Rough figures, taken from calculations and perturbed at random

crystal; case; method; remark; result
monoclinic HfO2; Si at a site normally held by Hf paired with Nb substituting for Hf at nearest-neighbour distance; approximate HSE06; some electrons of Si_Hf(-2) may be the host's own; complex binding energy with E_F at the conduction band's bottom -0.29 eV
wurtzite GaN; nearest-neighbour pair of H at an interstitial site and the As_N substitutional defect; approximate HSE06; -; energy of the +1/-1 transition above the valence band top 2.85 eV